# Neural-network predictions for materials that may not exist (not simulated directly)

ML-r2SCAN+rVV10 with HSE06 band edges gives P63/mmc Hf(0001) on R-3m TlBiS2(10-14) (remark: this method failed a lab check) an n-type Schottky barrier height of -0.2 eV. ML-r2SCAN+rVV10 with HSE06 band edges gives R-3m Pt3Te4(0001) on P21/m TiS3(10-1) (remark: this method failed a lab check) an n-type Schottky barrier height of 0.5 eV. ML-r2SCAN+rVV10 with HSE06 band edges predicts that the Pa-3 cobalt disulfide (100)/I-42d copper indium sulfide (110) interface (remark: this method failed a lab check) has an n-type Schottky barrier height of 0.4 eV. ML-r2SCAN+rVV10 with HSE06 band edges gives the P4/mmm TiAlN2 (001) [rock salt (100)]/Fm-3m hafnium oxide (110) interface (remark: this method failed a lab check) an n-type Schottky barrier height of 0.9 eV. ML-r2SCAN+rVV10 with HSE06 band edges predicts that Fm-3m TiN(100) on Fdd2 TiP2S6(110) (remark: this method failed a lab check) has an n-type Schottky barrier height of 0.4 eV. ML-r2SCAN+rVV10 with HSE06 band edges gives the Fdd2 Y3Ge5 (011)/P4_2/nmc zirconia (100) interface, lattice match 2 (remark: this method failed a lab check) an n-type Schottky barrier height of 1.5 eV. ML-r2SCAN+rVV10 with HSE06 band edges gives the Cmcm scandium monogermanide (001)/I-42d copper aluminum ditelluride (110) interface (remark: this method failed a lab check) an n-type Schottky barrier height of 1.2 eV. ML-r2SCAN+rVV10 with HSE06 band edges gives the Pm-3m LaMg (110)/Pnma germanium selenide (100) interface (remark: this method failed a lab check) an n-type Schottky barrier height of 0.3 eV.